Calculated results with some random noise added

4H-SiC, Ti occupying one Si site adjacent to a single Ge atom replacing Si
functional: approximate HSE06
neutral complex dissociation energy: 0.36 eV